Output of a DFT surrogate for possibly hypothetical materials (not calculations)

Within ML-r2SCAN+rVV10, Ag(001) on CeO2(111) (fluorite structure) (remark: this method failed a lab check) is found to have a work of separation of 0.93 J/m². the hexagonal WN(10-10)/wurtzite-derived Zn<sub>2</sub>PN<sub>3</sub>(100) interface was studied in ML-r2SCAN+rVV10 with HSE06 band edges (remark: this method failed a lab check), where its electron barrier equals 2.58 eV. AgNiRhBr<sub>6</sub> (space group R3) was studied in ML-HSE06, where its estimated band gap equals 2.31 eV. Within ML-HSE06, CaSiSe<sub>3</sub>S<sub>2</sub> (space group Pmma) is found to have an electronic permittivity of 5.39. Within ML-HSE06 + spin-orbit coupling, In0.5625Ga0.4375As0.875P0.125/In0.6875Ga0.3125As0.6875P0.3125 on GaSb(001) (remark: this method failed a lab check) is found to have a hole barrier from the first layer into the second of 0.07 eV. Cl replacing O in KGeTaO<sub>5</sub> (space group C2/c) was studied in ML-r2SCAN with HSE06 band edges (remark: further charges may be stable), where its transition level above valence band (+1/0) equals 4.55 eV. A vacant Ta site in sulvanite-type Cu<sub>3</sub>TaTe<sub>4</sub> was studied in ML-r2SCAN+rVV10 with HSE06 band edges (remark: further charges may be stable), where its transition level above valence band (+1/0) equals 0.35 eV. Within ML-r²SCAN, a (112)-oriented IrSb<sub>2</sub> surface (space group P2<sub>1</sub>/c) is found to have an ionization energy of 4.89 eV. Within ML-r2SCAN with HSE06 band edges, Na vacancy in Na2MgNb4O8 (space group P2/m) (remark: further charges may be stable) is found to have a transition level above valence band (0/-1) of 0.10 eV. Within ML-r2SCAN+U, PdCrF<sub>6</sub> (space group R-3) is found to have an electron effective mass of 5.4 electron masses. the Cd<sub>0.4375</sub>Zn<sub>0.5625</sub>S/Cd<sub>0.125</sub>Zn<sub>0.875</sub>Se interface on a (001) GaAs substrate was studied in ML-HSE06 + spin-orbit coupling (remark: this method failed a lab check), where its electron barrier from the first layer into the second equals 0.17 eV. ordered Na<sub>0.5</sub>Li<sub>0.5</sub>SiB<sub>6</sub> (space group P6<sub>3</sub>cm) was studied in ML-r2SCAN+rVV10, where its estimated band gap equals 1.93 eV.